## glassy Ge0.19Sb0.26Te0.55
ML-HSE results
remark: a learned potential made the glass
predicted gap without tail states: 1.2 eV

## Sb4BeS7 [C2/m], (31-1) surface plane
ML-r²SCAN+rVV10 results
ionization energy: 5.5 eV